Estimates only: a machine-learned model predicted what each named method would give, and no value below is a calculation or measurement. Some random noise has been added.

The dopant segregation energy (best interface site relative to the semiconductor interior, negative if the interface is preferred) obtained with estimated r2SCAN for one Sc atom in an interstitial position at the junction of Ti2AlN and Si(110) (remark: an idealized interface) is -2.9 eV.
As for an extra S atom between lattice sites at the plane of contact between Yb3Ge5 and Si(111) (remark: an idealized interface), the segregation energy (energy change on moving the dopant from inside the semiconductor to its most stable interface site) with estimated r2SCAN comes out at about -1.4 eV.
In the estimated r2SCAN description of the F_i defect at the interface that Ge(110) forms with GdSi (remark: an idealized interface), the bulk-to-interface segregation energy is -3.35 eV.
Here the bulk-to-interface segregation energy for C on a host lattice site where Zn meets Si(110) (remark: an idealized interface) is given by estimated r2SCAN as -0.6 eV.
Note on an interface between V3Si and SiGe(001) containing Nb at an interstitial site (remark: an idealized interface): minimum segregation energy (interface minus semiconductor interior, at the most favourable site) with estimated r2SCAN is -2.4 eV.
Turning to an extra Sc atom between lattice sites at the interface of TiAl3 (D022) on Si(111) (remark: an idealized interface), the estimated r2SCAN segregation energy (energy change on moving the dopant from inside the semiconductor to its most stable interface site) amounts to -2.0 eV.
For one Co atom in an interstitial position located at the Si(110)/Ti2Cu3 boundary (remark: an idealized interface), estimated r2SCAN gives the interfacial dopant segregation energy as -2.1 eV.
Turning to an interface between LaS (relaxed from COD 1539531) and Ge(001) containing Ga on a host lattice site (remark: an idealized interface), the estimated r2SCAN dopant segregation energy (positive if the dopant prefers the semiconductor interior to every interface site) amounts to 0.6 eV.
For interstitial Cu where Hf5Si3 (Mn5Si3 type) meets SiGe(110) (remark: an idealized interface), estimated r2SCAN gives the segregation energy as -1.5 eV.
For one W atom in an interstitial position at the RuB2/Ge(001) interface (remark: an idealized interface), we find the estimated r2SCAN bulk-to-interface transfer energy (dopant energy at the best interface site minus that in the semiconductor) to be -3.14 eV.
